1. AuMo on an a-ZrO2 substrate: ML-r2SCAN meta-GGA (remark: a learned potential made the glass) work of separation W_sep without relaxation 1.28 J m⁻²